Estimates, from a fitted model

# ML-estimated energy gap [eV]
InSe5Sr2Y = 2.36
GaPbS7Sm3 (P6_3) = 2.31
LaGa0.3Al0.7Se2O = 2.25
Ag2BiCl5 = 2.80
In0.06Ga0.94N (F-43m) = 2.96
GaRbSe2 (P-1) = 2.67
Rb2AgCu3I8 = 2.59
BaCeEu2S6 = 1.50
CsCo2Br1.5Cl3.5 (I4/mcm) = 3.29
Ce0.04SmY0.96Zn2Se5 = 1.78
GeK2S4Sr = 3.76
Cu0.2Al1.8Se1.9 = 2.00
SiTe1.6S0.4 = 1.73
Er2O17Sr6Ti4 = 3.54
Ge2MoOS6Sr2 = 2.44
CeCl2CuS = 2.40